Estimates for ideal, clean interfaces

[surrogate r2SCAN+rVV10] P42/nmc ZrO2(100) on F-43m ScPtSb(110): separation work = 1.65 J/m²
[surrogate r2SCAN+rVV10] R-3c InBO3(10-11)/Cmcm Ca3VN3(100) junction: separation work = 2.14 J/m²